# Machine-learning estimates for materials that may not exist

[ML-r2SCAN+rVV10 with HSE06 band edges] Sb(0001)/Ca-terminated orthorhombic perovskite-type CaTiO3(010): barrier height Φ_Bn = 2.4 eV
[ML-r2SCAN+rVV10 with HSE06 band edges] Ir(111)/thortveitite-type Sc2Si2O7(110): barrier height Φ_Bn = 2.5 eV
[ML-r2SCAN+rVV10 with HSE06 band edges] W(110)/Pb-terminated tetragonal perovskite-type PbTiO3(100): barrier height Φ_Bn = 0.7 eV
[ML-r2SCAN+rVV10 with HSE06 band edges] Li(110)/baryte-type BaSO4(001): barrier height Φ_Bn = 1.9 eV
[ML-r2SCAN+rVV10 with HSE06 band edges] K(110)/Al2O3(100) (β-gallia type): barrier height Φ_Bn = 0.9 eV
[ML-r2SCAN+rVV10 with HSE06 band edges] Cd(0001) on BaO(001) (rock salt structure): barrier height Φ_Bn = 1.4 eV
[ML-r2SCAN+rVV10 with HSE06 band edges] In(101)/calcite-type MgCO3(10−14): barrier height Φ_Bn = 2.3 eV
[ML-r2SCAN+rVV10 with HSE06 band edges] In(101)/litharge-type PbO(001): barrier height Φ_Bn = 0.7 eV
[ML-r2SCAN+rVV10 with HSE06 band edges] Ga(010)/wurtzite-type BeO(10−10): barrier height Φ_Bn = 5.3 eV
[ML-r2SCAN+rVV10 with HSE06 band edges] Os(0001)/rock salt-type LiF(001): barrier height Φ_Bn = 6.6 eV
[ML-r2SCAN+rVV10 with HSE06 band edges] W(110)/rhombohedral perovskite-type LaAlO3(11−20): barrier height Φ_Bn = 1.4 eV
[ML-r2SCAN+rVV10 with HSE06 band edges] Sr(111) on SnO2(101) (rutile structure): barrier height Φ_Bn = -0.5 eV
[ML-r2SCAN+rVV10 with HSE06 band edges] CuAu(101)/K-terminated cubic perovskite-type KMgF3(001): barrier height Φ_Bn = 5.8 eV
[ML-r2SCAN+rVV10 with HSE06 band edges] CuAu(101)/matlockite-type BiOCl(001): barrier height Φ_Bn = 0.1 eV
[ML-r2SCAN+rVV10 with HSE06 band edges] Pd(001)/rutile-type MgF2(110): barrier height Φ_Bn = 3.4 eV
[ML-r2SCAN+rVV10 with HSE06 band edges] Sn(100)/rock salt-type LiCl(001): barrier height Φ_Bn = 4.0 eV